# ML estimates for known or invented materials

When Ti4Co3Al (space group P4/mmm, No. 123) is calculated with ML-DFT-r2SCAN, the net magnetic moment is 0.369 μB per atom.
When Ba2CaFeMo2O9 (space group Pc, No. 7) is calculated with ML-DFT-r2SCAN, the net magnetic moment is 0.001 μB per atom.